According to ML-r2SCAN, the TiGeO2 (001) surface (Pmmn) has a work function of 4.69 eV.